Neither calculated nor measured, every value below is a machine-learned model's estimate of what the named method would find. Some random noise has been added.

With ML-HSE06, the defect-pair binding energy for Ru at an interstitial site adjacent to P at a site normally held by S in bulk 2H-MoS2 (remark: all defects neutral) is about 1.9 eV.
The ML-HSE06 data give the defect binding energy (pair and separate parts all uncharged, positive means bound) for the O monovacancy paired with Y on the Sn sublattice at nearest-neighbour distance in SnO (P4/nmm) as about 0.28 eV.
What does ML-HSE06 give for the pair stabilization energy (energy saved by combining two neutral defects into a neutral complex) of the nearest-neighbour pair of one C atom in place of a host N atom and the Ge_Si substitutional defect in β-Si3N4? about 0.94 eV.
What does ML-HSE06 give for the binding energy of a defect pair in bulk 2H-WSe2 with Ca occupying one W site next to the Pd_i defect (remark: all defects neutral)? 1.6 eV.
The ML-HSE06 functional places the defect-pair binding energy (all species neutral, positive for attraction) for BeO with a single Cd atom replacing Be sitting right next to Ni at an interstitial site at 0.57 eV.
The table lists the ML-HSE06 neutral-pair binding energy (positive when the pair is more stable than its separate neutral parts) for a single Nb atom replacing La adjacent to Li at an interstitial site in LaAlO3 (R-3c) as about 2.5 eV.
The pair stabilization energy (energy saved by combining two neutral defects into a neutral complex) for Br at a site normally held by O adjacent to substitutional vanadium on the Al site in α-Al2O3, according to ML-HSE06, is 0.0 eV.
Applied to an interstitial Pd atom next to the Mo_Si substitutional defect in orthorhombic Si2N2O, ML-HSE06 gives the pair stabilization energy (energy saved by combining two neutral defects into a neutral complex) as 4.9 eV.
